{"compound": "a-TiMgAlON (31.9 at.% Ti, 4.2 at.% Mg, 2.3 at.% Al, 41.9 at.% O and 19.7 at.% N)", "method": "ML-HSE06 hybrid DFT", "remark": "a learned potential made the glass", "predicted band gap including tail states [eV]": 2.83}